{"formula": "TiMoN2", "sg": "R-3m", "xc": "ML-DFT (PBEsol)", "bulk resistivity at room temperature [μΩ-cm]": 28.3}
{"formula": "Y3Sc2N4", "sg": "C2/m", "xc": "ML-DFT (PBEsol)", "bulk resistivity at room temperature [μΩ-cm]": 28.7}
{"formula": "YPd4Si2", "sg": "Pnma", "xc": "ML-DFT (PBEsol)", "bulk resistivity at room temperature [μΩ-cm]": 49}
{"formula": "LaCa4Cu", "sg": "P-62m", "xc": "ML-r2SCAN meta-GGA", "bulk resistivity at room temperature [μΩ-cm]": 78}
{"formula": "Ho2HgGe2", "sg": "P4/mbm", "xc": "ML-r2SCAN meta-GGA", "bulk resistivity at room temperature [μΩ-cm]": 49}
{"formula": "YRhBi2", "sg": "I4/mmm", "xc": "ML-r2SCAN meta-GGA", "bulk resistivity at room temperature [μΩ-cm]": 50}
{"formula": "Y10Sc6CoAs13", "sg": "P-62m", "xc": "ML-r2SCAN meta-GGA", "bulk resistivity at room temperature [μΩ-cm]": 72}
{"formula": "CsGd12InC6Cl16", "sg": "R3m", "xc": "ML-DFT (PBEsol)", "bulk resistivity at room temperature [μΩ-cm]": 135}
{"formula": "niobium monoselenide", "sg": "P-6m2", "xc": "ML-r2SCAN meta-GGA", "bulk resistivity at room temperature [μΩ-cm]": 28.0}
{"formula": "Sr2MnV2CoAs4", "sg": "P2/m", "xc": "ML-PBEsol with spin–orbit coupling", "bulk resistivity at room temperature [μΩ-cm]": 116}
{"formula": "CrIr8", "sg": "I4/mmm", "xc": "ML-r2SCAN meta-GGA", "bulk resistivity at room temperature [μΩ-cm]": 10.9}
{"formula": "Li2Mn3Zn4", "sg": "P-3m1", "xc": "ML-r2SCAN meta-GGA", "bulk resistivity at room temperature [μΩ-cm]": 29.9}
{"formula": "La3CoOsAu15", "sg": "P-6m2", "xc": "ML-r2SCAN meta-GGA", "bulk resistivity at room temperature [μΩ-cm]": 48}
{"formula": "Ti6Zn2AgGe2B2", "sg": "Pm", "xc": "ML-r2SCAN meta-GGA", "bulk resistivity at room temperature [μΩ-cm]": 65}
{"formula": "thorium digermanide", "sg": "C2/c", "xc": "ML-r2SCAN meta-GGA", "bulk resistivity at room temperature [μΩ-cm]": 38.7}
{"formula": "BaPtCo3", "sg": "I4mm", "xc": "ML-r2SCAN meta-GGA", "bulk resistivity at room temperature [μΩ-cm]": 32.0}
{"formula": "WNiB", "sg": "Pnma", "xc": "ML-r2SCAN meta-GGA", "bulk resistivity at room temperature [μΩ-cm]": 40.7}
{"formula": "Rh2Se", "sg": "P-3m1", "xc": "ML-r2SCAN meta-GGA", "bulk resistivity at room temperature [μΩ-cm]": 21.7}
{"formula": "ZrTi2Pd", "sg": "P4/mmm", "xc": "ML-r2SCAN meta-GGA", "bulk resistivity at room temperature [μΩ-cm]": 37.3}
{"formula": "ScPdNi", "sg": "P-62m", "xc": "ML-PBEsol with spin–orbit coupling", "bulk resistivity at room temperature [μΩ-cm]": 29.4}
{"formula": "TlY4InTe8", "sg": "R-3m", "xc": "ML-PBEsol with spin–orbit coupling", "bulk resistivity at room temperature [μΩ-cm]": 88}
{"formula": "Ti10Si3Sb3", "sg": "P-62m", "xc": "ML-DFT (PBEsol)", "bulk resistivity at room temperature [μΩ-cm]": 79}
{"formula": "Ni5Zn2Sn", "sg": "I4/mmm", "xc": "ML-r2SCAN meta-GGA", "bulk resistivity at room temperature [μΩ-cm]": 10.8}
{"formula": "FeTc3", "sg": "P-6m2", "xc": "ML-DFT (PBEsol)", "bulk resistivity at room temperature [μΩ-cm]": 20.0}
{"formula": "ordered MoGe0.75Si0.25", "sg": "R3", "xc": "ML-r2SCAN meta-GGA", "bulk resistivity at room temperature [μΩ-cm]": 91}
{"formula": "YCo2Si2", "sg": "P-31m", "xc": "ML-r2SCAN meta-GGA", "bulk resistivity at room temperature [μΩ-cm]": 14.1}
{"formula": "Sr3Mg17Ga3Ir3Rh2", "sg": "P4/mmm", "xc": "ML-r2SCAN meta-GGA", "bulk resistivity at room temperature [μΩ-cm]": 27.4}
{"formula": "Hf25Te52", "sg": "R-3", "xc": "ML-r2SCAN meta-GGA", "bulk resistivity at room temperature [μΩ-cm]": 160}
{"formula": "TbNi4Be", "sg": "P6/mmm", "xc": "ML-r2SCAN meta-GGA", "bulk resistivity at room temperature [μΩ-cm]": 17.1}
{"formula": "ThRhGe3", "sg": "R3m", "xc": "ML-r2SCAN meta-GGA", "bulk resistivity at room temperature [μΩ-cm]": 41.3}
{"formula": "Sc10Sb3S3", "sg": "P-6m2", "xc": "ML-r2SCAN meta-GGA", "bulk resistivity at room temperature [μΩ-cm]": 91}
{"formula": "ZrAsSe", "sg": "P4/nmm", "xc": "ML-r2SCAN meta-GGA", "bulk resistivity at room temperature [μΩ-cm]": 30.4}